Calculated results with some random noise added

| Formula | Symmetry | Case | Functional | Binding energy (positive if they attract) (Hf_Si(0) + Cu_i(+1) → Hf_Si–Cu_i(+1)) [eV] |
|---|---|---|---|---|
| quartz (SiO2) | P3221 | Hf_Si–Cu_i pair | approximate HSE06 hybrid DFT | 0.6 |